# Learned estimates of DFT results for real and hypothetical materials

| Compound | Space group | System | Method | Remark | Result |
|---|---|---|---|---|---|
| OW3 (100) | Immm | - | ML-r²SCAN | - | surface energy per unit area 2.03 J m⁻² |
| CdCN2(01-12) (R-3m) covered by Al(111) (Fm-3m) | - | - | ML-r²SCAN+rVV10 with HSE06 band edges | this method failed a lab check | φBn 1.51 eV |
| β-Ga2O3/β-Ga0.5Al1.5O3 heterojunction, pseudomorphic on β-Al1.25Ga0.75O3(010) | - | - | an ML model of a dielectric-dependent hybrid + spin-orbit coupling | this method failed a lab check | barrier height for holes going from β-Ga2O3 to β-Al1.5Ga0.5O3 0.15 eV |
| MgI2(0001) (P-3m1) covered by PtSn2(111) (Fm-3m) | - | - | ML-r²SCAN+rVV10 with HSE06 band edges | this method failed a lab check | φBn 1.40 eV |
| Eu3Ge5 | P-62m | - | ML-r²SCAN | - | modulus of rigidity (G) 39.0 GPa |
| film of CdLu on a-SiO2 | - | - | ML-r²SCAN | a learned potential made the glass; this method failed a lab check | effective work function (EWF) 3.44 eV |
| Ga0.5625In0.4375As/GaSb heterojunction, pseudomorphic on InP(001) | - | - | ML-HSE06 + spin-orbit coupling | this method failed a lab check | barrier height for electrons going from In0.4375Ga0.5625As to GaSb 0.85 eV |
| ZnC2O5 | C2/c | - | ML-HSE | without LO-TO splitting | ω_max(Γ) 1671 cm-1 |
| GeCaSe2 | R3m | - | ML-HSE | - | formation enthalpy -1.15 eV per atom |
| SbSe glass (atomic ratio Sb:Se = 62:38) | - | - | ML-r²SCAN+rVV10 | a learned potential made the glass | volumetric mass density 5.69 g/cm^3 |
| YTi2Si2 | P4/mbm | - | ML-r²SCAN | - | ħω_p 2.12 eV |
| CaPbW12O24 | R-3 | temperature: 300 | ML-r²SCAN | - | isotope-pure κph at T = 300 K, averaged over directions (BTE, r2SCAN) 2.19 W/m-K |
| FrGaSiO4 | R3c | - | ML-r²SCAN | - | static dielectric constant 6.7 |
| C7H5TeO2 | P21/c | - | ML-r²SCAN+rVV10 | - | hole eff. mass 3.16 m_e |
| MgZrIr2 | Fm-3m | (111) surface | ML-GGA-PBEsol | - | surface energy per unit area 2.59 J m⁻² |
| Na solute in Ir at 650 K | - | - | ML-r²SCAN | - | free energy of grain boundary segregation -0.92 eV |